Ca2Ag5Zn2 (P4/mmm, No. 123); ML-r2SCAN meta-GGA; sunlight absorbed by an opaque piece 18.6 %
Ca8LaIn3Sn24Ir2 (P-3m1, No. 164); ML-r2SCAN meta-GGA; sunlight absorbed by an opaque piece 33.2 %
MgV2As4 (Pa-3, No. 205); ML-r2SCAN meta-GGA; sunlight absorbed by an opaque piece 51.5 %
Sr2ScGa12 (P4/mmm); ML-r2SCAN meta-GGA; sunlight absorbed by an opaque piece 33.2 %